Calculated results with some random noise added

compound  space group  case  theory  remark  result
diamond cubic Si  Fd3̄m, cubic  substitutional Se next to substitutional Se  approximate HSE06  -  (2+/1+) CTL above the VBM 1.19 eV
HfO2  Pca21  Al on Hf's site next to N on O's site  approximate HSE06  -  E_bind (neutral defects, energy released on pairing) 1.65 eV
alpha-quartz SiO2  P3221  Hf on Si's site next to interstitial Na  approximate HSE06  the host may rearrange around Hf_Si–Na_i(-1)  (1+/1−) CTL above the VBM 6.2 eV
m-ZrO₂  -  Ge incorporated on the Zr sublattice next to an O self-interstitial  approximate HSE06  -  E_bind ((Ge_Zr–Oᵢ)′′′′ from Ge_Zr′′ + Oᵢ′′, energy released on pairing) 0.05 eV
beta-Si₃N₄  -  vacant Si site  approximate HSE06  v_Si can rearrange into a lower defect  (2−/3−) CTL above the VBM 2.57 eV
4H-SiC  -  B incorporated on the C sublattice next to a H interstitial  approximate HSE06  -  (0/2−) CTL above the VBM 2.97 eV
corundum (Al₂O₃)  -  Hf incorporated on the Al sublattice next to La incorporated on the Al sublattice  approximate HSE06  -  E_bind ((Hf_Al–La_Al)•• from Hf_Al• + La_Al•, energy released on pairing) 0.72 eV
zinc-blende CdTe  -  P incorporated on the Te sublattice next to a H interstitial  approximate HSE06  the host may rearrange around P_Te(+1)  E_bind (Fermi energy at the valence band edge, energy released on pairing) 0.94 eV
wurtzite ZnO  P6₃mc, hexagonal  Ge interstitial migration, charge state +2  approximate r²SCAN  In r2SCAN a form with the displaced host atom further from the guest, or the host further rearranged, lies up to 0.3 eV below the lowest compact form  energy barrier for migration within the (0 0 1) plane 1.14 eV
wurtzite AlN  P6₃mc, hexagonal  Be incorporated on the Al sublattice next to Zn incorporated on the Al sublattice  approximate HSE06  -  E_bind (neutral defects, energy released on pairing) 0.09 eV
ZB GaAs  -  O incorporated on the As sublattice next to Te incorporated on the As sublattice  approximate HSE06  the host may rearrange around O_As–Te_As(0)  (2+/0) CTL above the VBM 0.08 eV
zircon-type ZrSiO₄  -  vacant O site next to a H interstitial  approximate HSE06  -  E_bind ((Vac_O–Hᵢ)′ from Vac_O× + Hᵢ′, energy released on pairing) 0.36 eV